{"formula": "BeZn4S5", "sg": "C222", "xc": "ML-HSE06", "high-frequency dielectric constant": 5.18}
{"formula": "trigonal Tl2Li3Rb6KBr12", "sg": "P312", "xc": "ML-HSE06", "predicted bandgap [eV]": 4.53}
{"formula": "hexagonal Bi2PtZr6", "sg": "P-62m", "xc": "ML-r2SCAN", "electron-phonon resistivity at 300 K [uOhm cm]": 53}
{"formula": "tetragonal Nb2Ac3N5S2", "sg": "I4/mmm", "xc": "ML-HSE06", "predicted bandgap [eV]": 0.72}
{"formula": "Ir3Ru on top of a-HfSiO4, interfacial oxygen 2 nm⁻²", "xc": "ML-r2SCAN", "remark": "a learned potential made the glass", "unrelaxed Wad [J/m^2]": 1.03}
{"formula": "tetragonal HNa2LiS2", "sg": "I4/mmm", "xc": "ML-r2SCAN+rVV10", "average electron effective mass [m_0]": 0.40}
{"formula": "monoclinic PuAgMg2S6", "sg": "C2/m", "xc": "ML-r2SCAN", "formation energy per atom [eV/atom]": -1.12}
{"formula": "tetragonal AuSc2Si2", "sg": "P4/mbm", "case": "(211) facet", "xc": "ML-r2SCAN", "surface formation energy [J/m^2]": 1.38}
{"formula": "crystalline NbCdN2 on top of a-ZrO2", "xc": "ML-r2SCAN", "remark": "a learned potential made the glass; this method failed a lab check", "WF_eff [eV]": 3.86}
{"formula": "a-Ta18.7Te10.9Al4.4O47.5N18.5", "xc": "an ML model of a learned potential", "density ρ [g/cm3]": 6.03}
{"formula": "AgAu4Zn2Al", "sg": "P4/mmm", "xc": "ML-r2SCAN+rVV10", "K0 [GPa]": 142}
{"formula": "Nb6RhAu", "sg": "Pm-3", "case": "(211) surface", "xc": "ML-r2SCAN", "work function Φ [eV]": 3.97}
{"formula": "amorphous aluminum titanium oxide (Al0.64Ti0.36O1.68)", "xc": "ML-r2SCAN", "remark": "a learned potential made the glass", "static relative permittivity": 14.5}
{"formula": "orthorhombic CuSeO4", "sg": "Pnma", "case": "(011) facet", "xc": "ML-r2SCAN+U+rVV10", "IP [eV]": 8.27}
{"formula": "GaAs/Sn0.03125Ge0.96875 heterojunction, pseudomorphic on GaAs(001)", "xc": "ML-HSE06+SOC", "remark": "this method failed a lab check", "VBO (first layer − the second layer) [eV]": -0.64}
{"formula": "monoclinic LiBSeO5", "sg": "P2_1/c", "xc": "ML-r2SCAN", "shear modulus [GPa]": 47.3}
{"formula": "hexagonal Al9NiCa", "sg": "P6_3/mmc", "case": "(11-23) facet", "xc": "ML-r2SCAN", "work function Φ [eV]": 4.06}
{"formula": "a-Si21Y14.7Ti1.1O56.8N6.3", "xc": "an ML model of a learned potential", "density ρ [g/cm3]": 3.62}
{"formula": "Na4Li2Mg4Sb5Se18", "sg": "R-3m", "xc": "ML-r2SCAN", "formation energy per atom [eV/atom]": -0.87}
{"formula": "monoclinic Ir2ScMg12LaSr2", "sg": "Pm", "xc": "ML-r2SCAN", "shear modulus [GPa]": 20.8}
{"formula": "Pd4SiMg3", "sg": "P-6m2", "case": "(0001) surface", "xc": "ML-r2SCAN", "surface formation energy [J/m^2]": 1.21}
{"formula": "monoclinic CrTi5HfC2", "sg": "P2/m", "xc": "ML-r2SCAN", "free-carrier plasma frequency [eV]": 2.06}
{"formula": "cubic WS", "sg": "Pm-3m", "case": "(221) facet", "xc": "ML-r2SCAN", "surface formation energy [J/m^2]": 0.34}
{"formula": "rhombohedral Pt3Ru2Ag9Al4", "sg": "R-3m", "xc": "ML-r2SCAN", "free-carrier plasma frequency [eV]": 4.34}
{"formula": "amorphous Si82Hf18 oxide", "xc": "ML-r2SCAN+rVV10", "remark": "a learned potential made the glass", "Young's modulus (Y) [GPa]": 69}
{"formula": "orthorhombic CrHf3N4", "sg": "Cmmm", "case": "(201) facet", "xc": "ML-r2SCAN", "work function Φ [eV]": 2.35}
{"formula": "GaAs(001) contacted by TaSi2", "xc": "ML-r2SCAN", "interfacial energy σ [J/m^2]": 1.64}
{"formula": "Ti(10-11)–1L-MoTe2 interface", "xc": "ML-r2SCAN+rVV10 with HSE06 band edges", "remark": "this method failed a lab check", "n-SBH [eV]": 0.67}
{"formula": "TaS2(0001) deposited on Cu2CdGeTe4(001)", "xc": "ML-r2SCAN+rVV10 with HSE06 band edges", "remark": "this method failed a lab check", "n-SBH [eV]": 0.40}
{"formula": "Zn0.5Cd0.0625Mg0.4375S0.25Se0.75/Ge0.875Si0.125 heterojunction, pseudomorphic on Si0.25Ge0.75(001)", "xc": "ML-HSE06+SOC", "remark": "this method failed a lab check", "CBO (second layer − the first layer) [eV]": -0.04}
{"formula": "amorphous HfTiO4 on InAs", "xc": "ML-r2SCAN with hybrid band edges", "remark": "a learned potential made the glass; this method failed a lab check", "conduction-edge offset (insulator relative to the semiconductor) [eV]": 2.44}
{"formula": "SiGe(110) contacted by V2H", "xc": "ML-r2SCAN with HSE06 band edges", "remark": "this method failed a lab check", "n-SBH [eV]": 0.62}